Surrogate-model predictions

Li(110) (Im-3m)/BaWO4(112) (I41/a) interface / ML-r2SCAN+rVV10 (remark: this method failed a lab check: work of separation) / ideal work of separation (W_sep): 0.89 J m⁻²
R-3m Ba2NF(10-14) on Cc Cu2GeSe3(010) / ML-r2SCAN+rVV10 / ideal work of separation (W_sep): 1.19 J m⁻²
Po(100) (Pm-3m)/SrMg(110) (Pm-3m) interface / ML-r2SCAN+rVV10 / ideal work of separation (W_sep): 1.46 J m⁻²
Fdd2 Ag2O3(010) on P63/mmc GaSe(0001) / ML-r2SCAN+rVV10 / ideal work of separation (W_sep): 0.66 J m⁻²
TiSi2(001) (Fddd)/Y5Si3(0001) (P63/mcm) interface / ML-r2SCAN+rVV10 / ideal work of separation (W_sep): 2.76 J m⁻²
Pm-3m NdCd(100) on Fm-3m Cs2ZrCl6(111) / ML-r2SCAN+rVV10 (remark: this method failed a lab check: work of separation) / ideal work of separation (W_sep): 0.52 J m⁻²
V(110) on cubic perovskite-structured SrMoO3(110) / ML-r2SCAN+rVV10 (remark: this method has passed no lab check, and failed one on pairs that react) / separation work: 3.46 J m⁻²
RuAl(100) (Pm-3m)/PtSb(10-11) (P63/mmc) interface / ML-r2SCAN+rVV10 / ideal work of separation (W_sep): 4.2 J m⁻²